Surrogate-model predictions

We ran estimated r²SCAN+rVV10 on P-31c Ti6O(0001) on P63/mmc Lu(0001) and found that its work of separation is 3.37 J/m^2.

When LuS(100) with a Rh(110) overlayer is calculated with estimated r²SCAN+rVV10, the work of separation is 3.56 J/m^2.

When Pm-3n V3Sb(111) on P-3m1 CaZn2P2(0001) is calculated with estimated r²SCAN+rVV10 (remark: this method failed a lab check: work of separation), the work of separation is 2.96 J/m^2.

When Im-3m Li(110) on Pm-3m Ni3Ge(111) is calculated with estimated r²SCAN+rVV10, the work of separation is 2.19 J/m^2.

We ran estimated r²SCAN+rVV10 on TiGa₃(112) with a Pd₇Se₄(100) overlayer and found that its work of separation is 2.64 J/m^2.

We ran estimated r²SCAN+rVV10 on AlAs(110) with a BaSrTi₂O₆(110) [perovskite (100)] overlayer and found that its work of separation is 1.02 J/m^2.

We ran estimated r²SCAN+rVV10 on Ni₃P(100) with a Pd(110) overlayer and found that its work of separation is 3.88 J/m^2.

When Pb(001) on SrMoO4(001) (scheelite structure) is calculated with estimated r²SCAN+rVV10 (remark: this method failed a lab check: a work of adhesion's change between two substrates), the work of separation is 0.32 J/m^2.

When CaZn₂As₂(101̄1) with an AuSn(0001) overlayer is calculated with estimated r²SCAN+rVV10 (remark: this method failed a lab check: work of separation), the work of separation is 1.33 J/m^2.

When CaS(100) with a BaZnOS(010) overlayer is calculated with estimated r²SCAN+rVV10, the work of separation is 0.51 J/m^2.

When K₃Bi(0001) with a Ru(0001) overlayer is calculated with estimated r²SCAN+rVV10 (remark: this method failed a lab check: work of separation), the work of separation is 1.21 J/m^2.

We ran estimated r²SCAN+rVV10 on InSe(0001) [P6₃/mmc] with a Ru₄Si₃(001) overlayer (remark: this method failed a lab check: work of separation) and found that its work of separation is 0.76 J/m^2.

When Pnnm PtGe2(110) on I4/mcm CuAl2(110) is calculated with estimated r²SCAN+rVV10, the work of separation is 1.71 J/m^2.

We ran estimated r²SCAN+rVV10 on Pnma ThSe2(001) on Pnma MgB4(100) and found that its work of separation is 1.45 J/m^2.

We ran estimated r²SCAN+rVV10 on CuS(0001) with a Ti₅Si₃(0001) overlayer and found that its work of separation is 3.87 J/m^2.

When a Sb(0001) coating on Ti-terminated Ti₅Si₃(101̄1) is calculated with estimated r²SCAN+rVV10 (remark: this method has passed no lab check, and failed one on pairs that react), the work of separation is 1.88 J/m^2.